# Predictions of a model fitted to DFT for possibly hypothetical materials (not first-principles results)

When Bi$_2$Dy$_4$S$_9$ (No. 62) is calculated with ML-r2SCAN+rVV10 and r2SCAN, the elastic tensor component C$_{12}$ is 46 GPa.
When AlNiLa$_3$S$_7$ (No. 173) is calculated with ML-r2SCAN meta-GGA, the elastic tensor component C$_{12}$ is 35 GPa.
When Hg$_8$Sb$_5$Te (No. 82) is calculated with ML-r2SCAN+rVV10, the elastic tensor component C$_{12}$ is 39 GPa.
When Sr$_2$SiS$_4$ (No. 40) is calculated with ML-r2SCAN+rVV10, the elastic tensor component C$_{12}$ is 22 GPa.
When GaAgSiSe$_4$ (No. 82) is calculated with ML-r2SCAN+rVV10 and r2SCAN, the elastic tensor component C$_{12}$ is 29 GPa.
We ran ML-r2SCAN meta-GGA on Rh$_2$Nb$_9$Lu$_6$Ca (No. 123) and found that its elastic tensor component C$_{12}$ is 70 GPa.
We ran ML-r2SCAN meta-GGA on La2Rh4InAl (P-3m1) and found that its elastic tensor component C$_{12}$ is 84 GPa.
When GaScLi$_2$Se$_4$ (No. 82) is calculated with ML-r2SCAN+rVV10 and r2SCAN, the elastic tensor component C$_{12}$ is 32 GPa.
When Ir$_5$Ga$_2$Ti$_5$Se$_8$ (No. 187) is calculated with ML-r2SCAN meta-GGA, the elastic tensor component C$_{12}$ is 77 GPa.
We ran ML-r2SCAN+rVV10 on TlSnAsS4 (Pna21) and found that its elastic tensor component C$_{12}$ is 14 GPa.
When Zn$_2$CaAc$_2$Tl$_2$O$_8$ (No. 139) is calculated with ML-r2SCAN meta-GGA, the elastic tensor component C$_{12}$ is 94 GPa.
We ran ML-r2SCAN meta-GGA on CuFeSc (No. 189) and found that its elastic tensor component C$_{12}$ is 81 GPa.
When In2AuDy (Cmcm) is calculated with ML-r2SCAN meta-GGA, the elastic tensor component C$_{12}$ is 57 GPa.
When ZnMg4Mo5 (P4/mmm) is calculated with ML-r2SCAN meta-GGA, the elastic tensor component C$_{12}$ is 72 GPa.
When MnSc$_6$P$_2$ (No. 6) is calculated with ML-r2SCAN meta-GGA, the elastic tensor component C$_{12}$ is 48 GPa.
We ran ML-r2SCAN meta-GGA on Al$_7$Co$_2$Y$_3$ (No. 166) and found that its elastic tensor component C$_{12}$ is 47 GPa.